Estimated by a model fitted to DFT

1. D022 NbGa$_3$(112)/hexagonal zinc oxide (10$\bar{1}$0) interface: surrogate r2SCAN+rVV10 (remark: this method failed a lab check: work of separation) work of separation 1.6 J m-2
2. tetragonal HfSiS(001)/cubic sodium chloride (100) interface: surrogate r2SCAN+rVV10 (remark: this method failed a lab check: work of separation) work of separation 0.2 J m-2
3. rock-salt PaAs(100)/rock-salt thorium monophosphide (100) interface: surrogate r2SCAN+rVV10 work of separation 2.5 J m-2
4. layered antiperovskite Na$_4$OI$_2$(001)/rhombohedral Ga$_3$PO$_7$(11$\bar{2}$0) interface: surrogate r2SCAN+rVV10 work of separation 0.9 J m-2
5. cubic holmium monotelluride (100)/hexagonal niobium nitride (10$\bar{1}$2) interface: surrogate r2SCAN+rVV10 work of separation 2.7 J m-2
6. β-Zr$_2$N$_2$S(0001)/cubic lithium antimonide (111) interface: surrogate r2SCAN+rVV10 work of separation 0.9 J m-2
7. CsCl-type YbPd(111)/tetragonal tantalum dioxide (100) interface: surrogate r2SCAN+rVV10 work of separation 1.9 J m-2
8. antifluorite dirhodium phosphide (100)/cubic MgAg(100) interface: surrogate r2SCAN+rVV10 work of separation 3.5 J m-2
9. cubic magnesium germanide (110)/orthorhombic lanthanum gallate (100) interface: surrogate r2SCAN+rVV10 work of separation 1.6 J m-2
10. hexagonal tungsten carbide (11$\bar{2}$0)/cubic gallium arsenide (110) interface: surrogate r2SCAN+rVV10 (remark: this method failed a lab check: work of separation) work of separation 2.1 J m-2
11. cubic SrTl(110)/hexagonal InGaO$_3$(11$\bar{2}$0) interface: surrogate r2SCAN+rVV10 (remark: this method failed a lab check: work of separation) work of separation 2 J m-2
12. Pm-3m TiRe(100) on Pca21 PtGeSe(100): surrogate r2SCAN+rVV10 (remark: this method failed a lab check: work of separation) work of separation 3.4 J m-2
13. orthorhombic Cu$_3$Sn(100)/trigonal aluminum phosphate (10$\bar{1}$0) interface: surrogate r2SCAN+rVV10 (remark: this method failed a lab check: work of separation) work of separation 0.5 J m-2
14. hexagonal Pt$_2$B(10$\bar{1}$0)/orthorhombic titanium digermanide (111) interface: surrogate r2SCAN+rVV10 work of separation 2.5 J m-2
15. trigonal dititanium oxide (0001)/hexagonal YGa$_2$(10$\bar{1}$1) interface: surrogate r2SCAN+rVV10 work of separation 3.2 J m-2
16. R-3m MoB2(10-11) on I41/amd WB(001): surrogate r2SCAN+rVV10 work of separation 4.6 J m-2
17. tetragonal CuAu(001)/orthorhombic Te$_2$SO$_7$(010) interface: surrogate r2SCAN+rVV10 (remark: this method failed a lab check: work of separation) work of separation 0.6 J m-2
18. fcc palladium(111)/cubic aluminum arsenide (111)B interface: surrogate r2SCAN+rVV10 (remark: this method failed a lab check: work of separation) work of separation 2.9 J m-2
19. α-Ti$_3$SiC$_2$(0001)/orthorhombic zinc silicon nitride (010) interface: surrogate r2SCAN+rVV10 (remark: this method failed a lab check: work of separation) work of separation 3.8 J m-2
20. rhombohedral bismuth(0001)/α-Ga(001) interface: surrogate r2SCAN+rVV10 work of separation 0.6 J m-2
21. cubic calcium selenide (100)/trigonal SrZn$_2$As$_2$(10$\bar{1}$1) interface: surrogate r2SCAN+rVV10 work of separation 0.7 J m-2
22. orthorhombic chromium monoboride (010)/hexagonal Al$_5$C$_3$N(0001) interface: surrogate r2SCAN+rVV10 (remark: this method failed a lab check: work of separation) work of separation 3.1 J m-2
23. orthorhombic yttrium monosilicide (001)/monoclinic zirconia(110) interface: surrogate r2SCAN+rVV10 (remark: this method failed a lab check: work of separation) work of separation 1.3 J m-2
24. cubic LaPt$_2$(111)/α-SnWO$_4$(010) interface: surrogate r2SCAN+rVV10 (remark: this method failed a lab check: work of separation) work of separation 3.2 J m-2
25. tetragonal neodymium oxybromide (001)/cubic zinc selenide (110) interface: surrogate r2SCAN+rVV10 work of separation 0.2 J m-2
26. rhombohedral indium monoselenide (0001)/trigonal tin diselenide (0001) interface: surrogate r2SCAN+rVV10 work of separation 0.3 J m-2
27. MAX-phase Zr$_2$InN(0001)/orthorhombic AlO$_2$H(100) interface: surrogate r2SCAN+rVV10 (remark: this method failed a lab check: work of separation) work of separation 0.8 J m-2
28. orthorhombic diniobium carbide (100)/trigonal praseodymium oxysulfide (0001) interface: surrogate r2SCAN+rVV10 (remark: this method failed a lab check: work of separation) work of separation 1.7 J m-2
29. rhombohedral gallium borate (10$\bar{1}$1)/orthorhombic SrCaSi(100) interface: surrogate r2SCAN+rVV10 work of separation 1.8 J m-2
30. hexagonal Nb$_5$N$_6$(0001)/hexagonal cobalt(0001) interface: surrogate r2SCAN+rVV10 work of separation 2.7 J m-2
31. wurtz-stannite copper zinc silicon sulfide (010)/orthorhombic barium germanate (001) interface: surrogate r2SCAN+rVV10 work of separation 0.4 J m-2
32. α-Po(100)/CsCl-type LiTl(100) interface: surrogate r2SCAN+rVV10 work of separation 1.4 J m-2